Learned estimates of DFT results for real and hypothetical materials (not simulated directly):

1. ordered CsSrAs<sub>0.5</sub>P<sub>0.5</sub> [P4mm, #99]: ML-r2SCAN+rVV10 and r2SCAN largest longitudinal piezoelectric voltage constant 22 mV m/N
2. CrO<sub>2</sub>(SeO<sub>3</sub>) [Cc, #9]: ML-DFT (r2SCAN) largest longitudinal piezoelectric voltage constant 142 mV m/N
3. BaCo(CO<sub>3</sub>)F<sub>2</sub> [P6<sub>3</sub>, #173]: ML-r2SCAN+U and HSE06 largest longitudinal piezoelectric voltage constant 35 mV m/N
4. LiGePO<sub>4</sub> [Pna2<sub>1</sub>, #33]: ML-DFT (r2SCAN) largest longitudinal piezoelectric voltage constant 130 mV m/N